Approximate values from a learned model for known or invented materials (not first-principles results):

ML-r2SCAN+rVV10 with HSE06 band edges gives Mo(110) on BaO-ended BaSnO3(001) (cubic perovskite structure) an n-type Schottky barrier of -0.64 eV. ML-r2SCAN+rVV10 gives the (0001) surface of Si2S3 (P-31m) an E_vac − E_VBM of 6.36 eV. ML-PBEsol gives SrInFeNi4Sb3 (I-4m2) a bulk resistivity at room temperature of 46.0 μΩ cm. ML-r2SCAN+U predicts that the nickel vanadium oxide Ni13VO16 (P4/mmm, No. 123) has a bulk elastic modulus of 196 GPa. ML-r2SCAN gives the (110) surface plane of intermetallic La2Pt4Hf3 (Cmce, No. 64) a vacuum work function of 3.25 eV. ML-r2SCAN predicts that crystalline Ni3Al on amorphous Al2O3 (remark: a learned potential made the glass; this method failed a lab check) has a gate electrode EWF of 4.62 eV. an ML model of a learned potential gives 40.8Al2O3-59.2GeO2 glass (mol%) a density (d) of 3.31 g/cm^3. ML-r2SCAN gives intermetallic CaLa2ErPt3 (Pmm2, No. 25) a bare plasma frequency ωpl of 3.09 eV.